Estimates, from a fitted model

Columns: ML-estimated a-axis lattice constant [Å]; ML-estimated melting point [kelvins]; ML-estimated total thermal conductivity [W/(m K)]; ML-estimated formation enthalpy [eV/atom]
Ce2InMg2 [P4/mbm, #127] 8.30 1100 4.02 -0.35
KSr13 [Fm-3c, #226] 10.61 906 11.9 -0.01
F6LiNiTi [P42/mnm, #136] 4.916 1089 2.41 -3.06
Cu4EuGa [F-43m, #216] 6.89 1118 26.5 -0.25
NdCu4Ni2 [I4/mmm] 5.350 1260 38.3 -0.18
CCuOS [P63mc, #186] 4.847 690 2.13 -0.46
WSe1.9208S0.0392O0.02 [P63/mmc, #194] 3.250 1632 23.5 -0.65
GeC0.995N0.005 [F-43m] 4.700 2038 383 0.14
Cu2CdGe0.1Sn0.9Se4 [I-42m] 5.836 1024 2.47 -0.44
Ni12As5 [R3] 8.14 1243 12.2 -0.31
Tm0.05B0.95P [F-43m] 6.148 2102 84 -0.52
Ge4CoFeMnNi [Pm-3m] 4.667 1124 7.4 -0.20
AlCoS7Tm3 [P63, #173] 9.58 1640 1.33 -1.81
I4O5Si2Sr3 [I4/mmm, #139] 6.77 1259 1.34 -2.63
Co5PS2 [I4/mcm, #140] 7.25 1348 3.13 -0.47
Zr0.99Hf0.01C0.87 [Fm-3m, #225] 5.456 3512 30.7 -1.07